non-crystalline In-Si-O-N (cation ratio In:Si = 68:32, N/(N+O) = 0.33) by ML-r2SCAN+rVV10 (remark: a learned potential made the glass) → average bond length d_avg 2.088 Å
non-crystalline Zr–H (88 at.% Zr and 12 at.% H, ρ = 2.258 g/cm³) by ML-r2SCAN+rVV10 (remark: a learned potential made the glass) → average bond length d_avg 2.754 Å
amorphous Al48Ge38Ti14 oxide by ML-r2SCAN+rVV10 (remark: a learned potential made the glass) → average bond length d_avg 1.818 Å
non-crystalline PZrMgOx (P:Zr:Mg = 44:40:16) by ML-r2SCAN+rVV10 (remark: a learned potential made the glass) → average bond length d_avg 1.915 Å
non-crystalline ZnGeWOx (Zn:Ge:W = 72:15:13) by ML-r2SCAN+rVV10 (remark: a learned potential made the glass) → average bond length d_avg 1.936 Å
non-crystalline HfTiGaSiOx (Hf:Ti:Ga:Si = 30:25:23:22) by ML-r2SCAN+rVV10 (remark: a learned potential made the glass) → average bond length d_avg 1.933 Å
amorphous C34H41Si25 at 1.384 g/cm³ by ML-r2SCAN+rVV10 (remark: a learned potential made the glass) → average bond length d_avg 1.879 Å
amorphous Ti54Zr29Nb17 oxide by ML-r2SCAN+rVV10 (remark: a learned potential made the glass) → average bond length d_avg 2.011 Å
non-crystalline NbYTiOx (Nb:Y:Ti = 79:18:3) by ML-r2SCAN+rVV10 (remark: a learned potential made the glass) → average bond length d_avg 2.037 Å
amorphous Al42Y40Si18 oxide by ML-r2SCAN+rVV10 (remark: a learned potential made the glass) → average bond length d_avg 2.033 Å
non-crystalline C:H (15 at.% H, ρ = 2.665 g/cm³) by ML-r2SCAN+rVV10 (remark: a learned potential made the glass) → average bond length d_avg 1.481 Å
non-crystalline As–Te–S (4 at.% As, 81 at.% Te and 15 at.% S) by ML-r2SCAN+rVV10 (remark: a learned potential made the glass) → average bond length d_avg 2.727 Å
non-crystalline HfBaYOx (Hf:Ba:Y = 84:11:5) by ML-r2SCAN+rVV10 (remark: a learned potential made the glass) → average bond length d_avg 2.218 Å
amorphous As52Ge24Se24 by ML-r2SCAN+rVV10 (remark: a learned potential made the glass) → average bond length d_avg 2.463 Å
non-crystalline Sn–Ge–As–Se (5 at.% Sn, 37 at.% Ge, 30 at.% As and 28 at.% Se) by ML-r2SCAN+rVV10 (remark: a learned potential made the glass) → average bond length d_avg 2.505 Å
non-crystalline Ga–Sn–Te (18 at.% Ga, 16 at.% Sn and 66 at.% Te) by ML-r2SCAN+rVV10 (remark: a learned potential made the glass) → average bond length d_avg 2.799 Å